A machine-learned model estimated all of the following values to approximate the stated functional; they are not calculations or measurements. Some random noise has been added.

For a system consisting of a single Mo interstitial with the Ni-on-Al substitution as its nearest neighbour in AlAs (F-43m), the ML-estimated HSE06 pair binding energy (energy of the isolated neutral defects minus that of the neutral pair) is 1.77 eV.
According to ML-estimated HSE06, the pairing energy (isolated neutral defects minus neutral pair, positive if bound) for a vacant Zn site and substitutional F on the S site side by side in zinc-blende ZnS equals about 4.1 eV.
If ML-estimated HSE06 is used for the 1NN complex of the O interstitial with Be occupying one N site in orthorhombic Si2N2O, the resulting binding energy (energy released when two neutral defects form a neutral pair) is about 5.05 eV.
Next is Br substituting for S immediately neighbouring Br occupying one S site in bulk 2H-WS2, where ML-estimated HSE06 puts the neutral complex binding energy at 0.7 eV.
